Estimated by a model fitted to DFT

P63/mmc Ru(10-11) on R-3 ZnPtF6(01-12) / ML-predicted r2SCAN+rVV10 (remark: this method failed a lab check: work of separation) / work of interfacial separation 1.2 J m-2
platinum monogermanide (001) covered by tetragonal molybdenum dioxide (001) / ML-predicted r2SCAN+rVV10 / work of interfacial separation 1.45 J m-2
Fm-3m Ir2P(100) on Cmcm LaRh(010) / ML-predicted r2SCAN+rVV10 / work of interfacial separation 3.83 J m-2
C2/c LuNbO4(22-1) on P-3m1 PtS2(0001) / ML-predicted r2SCAN+rVV10 / work of interfacial separation 0.51 J m-2
I-42d CuInTe2(001) on Fm-3m NaI(100) / ML-predicted r2SCAN+rVV10 / work of interfacial separation 0.16 J m-2
Ba₂ZnSb₂(010) covered by aluminum(110) / ML-predicted r2SCAN+rVV10 (remark: this method failed a lab check: work of separation) / work of interfacial separation 0.75 J m-2
Pnma Pt2Ge3(001) on P63/mmc Ru(0001) / ML-predicted r2SCAN+rVV10 / work of interfacial separation 3.3 J m-2
P63/mmc Re(0001) on R-3m NiBr2(0001) / ML-predicted r2SCAN+rVV10 (remark: this method failed a lab check: work of separation) / work of interfacial separation 0.46 J m-2
Sb₂Te(0001) covered by ruthenium aluminide (111) / ML-predicted r2SCAN+rVV10 / work of interfacial separation 3.47 J m-2
Fm-3m ThN(100) on P6/mmm FeSn(20-21) / ML-predicted r2SCAN+rVV10 / work of interfacial separation 1.94 J m-2
thallium(0001)/ditantalum silicide (101) interface / ML-predicted r2SCAN+rVV10 (remark: this method has passed no lab check, and failed one on pairs that react) / work of separation (WoS) 1.68 J m-2
zirconium(0001)/Mo-terminated dimolybdenum boride (001) interface / ML-predicted r2SCAN+rVV10 (remark: this method has passed no lab check, and failed one on pairs that react) / work of separation (WoS) 4.61 J m-2
LaPt₂(110) covered by niobium(110) / ML-predicted r2SCAN+rVV10 / work of interfacial separation 3.61 J m-2
I4/mmm SrGa4(112) on Fm-3m PaAs(100) / ML-predicted r2SCAN+rVV10 / work of interfacial separation 1.28 J m-2
P63/mmc K3Sb(0001) on C2/m MnPS3(001) / ML-predicted r2SCAN+rVV10 / work of interfacial separation 0.47 J m-2
Fd-3m NdPt2(111) on Im-3m Ta(111) / ML-predicted r2SCAN+rVV10 / work of interfacial separation 4.02 J m-2
Cs₂PtC₂(101̄0) covered by gold(111) / ML-predicted r2SCAN+rVV10 (remark: this method failed a lab check: work of separation) / work of interfacial separation 0.61 J m-2
bismuth oxyselenide (103) covered by LaGa₂(0001) / ML-predicted r2SCAN+rVV10 (remark: this method failed a lab check: work of separation) / work of interfacial separation 2.71 J m-2
P-3m1 Ag2F(01-11) on P-3m1 ThCu2P2(10-11) / ML-predicted r2SCAN+rVV10 (remark: this method failed a lab check: work of separation) / work of interfacial separation 1.43 J m-2
LaPb₃(110) covered by niobium triselenide (001) / ML-predicted r2SCAN+rVV10 / work of interfacial separation 1.23 J m-2
BaMg₂As₂(0001) covered by samarium(0001) / ML-predicted r2SCAN+rVV10 (remark: this method failed a lab check: work of separation) / work of interfacial separation 1.3 J m-2
AlGaN₂(100) [wurtzite (11-20)] covered by Pt₃Si(111̄) / ML-predicted r2SCAN+rVV10 (remark: this method failed a lab check: work of separation) / work of interfacial separation 2.71 J m-2
lanthanum nitride (100) covered by hafnium dodecaboride (111) / ML-predicted r2SCAN+rVV10 (remark: this method failed a lab check: work of separation) / work of interfacial separation 2.65 J m-2
P63/mmc Tm(0001) on P-3m1 Co2AlSi2(0001) / ML-predicted r2SCAN+rVV10 / work of interfacial separation 3.96 J m-2